| Crystal | Symmetry | System | Functional | Remark | Result |
|---|---|---|---|---|---|
| amorphous Hf-Al-O-N (cation ratio Hf:Al = 65:35, N/(N+O) = 0.21) | - | - | ML-r2SCAN+rVV10 | a learned potential made the glass | formation energy E_f -3.1 eV/atom |
| amorphous ZnGeInOx (Zn:Ge:In = 66:20:14) | - | - | ML-r²SCAN | a learned potential made the glass | static relative permittivity 12 |
| ZnMgCl4 | Cmc2_1 | - | ML-r²SCAN | - | electron effective mass m* 0.5 m_0 |
| Sn5Se4P | I4/mmm | - | ML-r²SCAN | - | estimated energy band gap 0.0 eV |
| β-titanium | - | dilute solid solution of aluminum | ML-r²SCAN | - | dissolution energy from the elemental solute -1.0 eV |
| PbSnO3/PbTiO3 interface, (001) orientation, at the in-plane lattice constant of KTaO3 | - | - | an ML model of a dielectric-dependent hybrid + SOC | this method failed a lab check | ΔEc (PbTiO3 relative to PbSnO3) -0.2 eV |
| Ti6RuMg | Pm-3 | - | ML-r²SCAN | - | heat of formation -0.1 eV/atom |
| YSc2Ga3 | P4/mmm | - | ML-r²SCAN | - | bulk modulus 78 GPa |
| amorphous Nb–Si–Sb–Se (10 at.% Nb, 58 at.% Si, 16 at.% Sb and 16 at.% Se) | - | - | ML-r2SCAN+rVV10 | a learned potential made the glass | density 4.1 g/cm³ |
| amorphous Hf-Al-La-O-N (cation ratio Hf:Al:La = 54:29:17, N/(N+O) = 0.2) | - | - | ML-r2SCAN+rVV10 | a learned potential made the glass | formation energy E_f -3.2 eV/atom |
| Y2Ni3P4 | P-4m2 | - | ML-r²SCAN | - | bulk modulus 141 GPa |
| Co4B6O15 | R3 | interstitial B, in the growth that favours it most | ML-r2SCAN with HSE06 band edges | further charges may be stable | ΔHf (EF = E_VBM + Eg/2) 3.7 eV |
| amorphous SiAlLaOx (Si:Al:La = 65:23:12) | - | - | ML-HSE | a learned potential made the glass | estimated bandgap with tail states 5.7 eV |
| amorphous NbBPOx (Nb:B:P = 65:20:15) | - | - | ML-r2SCAN+rVV10 | a learned potential made the glass | formation energy E_f -2.7 eV/atom |
| GaTb3S6 | Fd-3 | - | ML-HSE | 4f levels left out | estimated energy band gap 1.9 eV |
| Ag9Au3Se4S4 | R32 | - | ML-r²SCAN | - | plasma energy 1.8 eV |
| amorphous Ge–Si–Se (11 at.% Ge, 11 at.% Si and 78 at.% Se) | - | - | ML-r2SCAN+D3 | a learned potential made the glass | energy of formation -0.2 eV/atom |
| ZrSr2O4 | Pbca | 300 K | ML-r²SCAN | - | lattice thermal conductivity κ_pure of isotopically pure material 3.0 W m⁻¹ K⁻¹ |
| amorphous BiPbTiOx (Bi:Pb:Ti = 72:19:9) | - | - | ML-r2SCAN+rVV10 | a learned potential made the glass | formation energy E_f -1.5 eV/atom |
| BiGaBa2As | P2_1/m | - | ML-r2SCAN+rVV10 | - | estimated energy band gap 0.0 eV |
| amorphous germanium magnesium oxide (Mg/(Ge+Mg) = 0.12) | - | - | ML-r2SCAN with HSE06's shift | a learned potential made the glass; this method failed a lab check | estimated Tauc band gap 4.4 eV |
| Ta6CaSb10 | P-31m | - | ML-r2SCAN+rVV10 | - | plasma energy 2.6 eV |
| Ba2MgSnTe5 | P-1 | - | ML-r2SCAN+rVV10 | - | bulk modulus 27 GPa |
| RhGaSrO4 | Imma | - | ML-r²SCAN | - | hole effective mass mp* 2.3 m_0 |
| CoBe2 | Fd-3m | (311) surface | ML-r²SCAN | - | γ_surf 2.8 J/m² |
| Al5Pd2Ca | Immm | - | ML-r²SCAN | - | plasma energy 5.3 eV |
| AgGdSe2 | R-3m | interstitial Ag (Ag_i) | ML-DD-RSH-CAM | further charges may be stable | donor level (+1/0) above Ev 2.3 eV |
| amorphous ScLaZrSiOx (Sc:La:Zr:Si = 36:36:22:6) | - | - | ML-r2SCAN+rVV10 | a learned potential made the glass | density 5.2 g/cm³ |
| PdPb2Br6 | P2_1/c | (0 0 1) slab, from the bulk band edges | ML-HSE | - | valence band maximum below the vacuum level 7.0 eV |
| Ca3BrI5 | P1 | (010) surface | ML-r2SCAN+rVV10 | - | valence band maximum below the vacuum level 6.7 eV |
| amorphous Si-Hf-Al-O-N (cation ratio Si:Hf:Al = 50:25:25, N/(N+O) = 0.37) | - | - | ML-r2SCAN with HSE06's shift | a learned potential made the glass; this method failed a lab check | estimated Tauc band gap 4.4 eV |
| ScTi4P4 | I4/m | - | ML-r²SCAN | - | modulus of rigidity 74 GPa |